crystal & space group & system & functional & remark & result \\
\hline
Ba (barium) & Fd-3m & Pd in dilute solid solution & ML-r2SCAN meta-GGA & - & enthalpy of solution from the pure element -0.60 eV \\
a-(Al2O3)0.47(Sc2O3)0.43(Ta2O5)0.07(Ga2O3)0.03 & - & - & ML-r2SCAN meta-GGA & a learned potential made the glass & predicted band gap (tail states included) 4.06 eV \\